Rough figures, taken from calculations and perturbed at random.

In the approximate HSE06 description of a complex of P replacing Te and a missing Cd atom in zinc-blende CdTe (remark: the host may rearrange around P_Te–v_Cd(0); P_Te–v_Cd can rearrange into a lower defect), the Eb for neutral pair from neutral constituents (energy released on pairing) is about 1.15 eV.
System: a complex of Ge replacing La and Zr replacing La in hexagonal La2O3 (remark: Ge_La–Zr_La(0) has rearranged away from the named sites; the host may rearrange around Ge_La–Zr_La(0)); functional: approximate r²SCAN; (0/2−) level relative to the valence band maximum: about 3.62 eV.
For Fe migration by the interstitial mechanism in Si3N4 (P63/m, β-phase, charge +1, unpaired electrons: 3), we find the approximate r²SCAN energy barrier for migration along [0 0 1] to be 0.3 eV.
Next is sample 1 of the contact of amorphous Ti0.50(Si,Ge)0.50 on Si0.5Ge0.5 with Ge replaced by B at plane 4, site 3 (2 Ge and 2 Si neighbours), where approximate r2SCAN (Ansatz, unrelaxed, k points: 4) puts the change in electron Schottky barrier height at 0.74 eV.
For reference, the approximate r2SCAN with hybrid band edges valence band offset Ev(4H-SiC) − Ev(Ti0.8Si0.2O2) for a-Ti0.8Si0.2O2 in contact with 4H-SiC (remark: a learned potential made the glass) is 2.32 eV.
According to approximate r²SCAN, the energy at the P site in the sixth atomic layer of InP relative to the main interface site for a substitutional Sb impurity (As or P site) at the In0.5Al0.5As/InP(001) interface (1.43×10¹⁴/cm²) equals about 0.0 eV.
Density functional theory with approximate r2SCAN with HSE06 band edges puts the ΦBp for a film of RuZn3 on Ge (111) (remark: this method failed its lab check) at -0.46 eV.
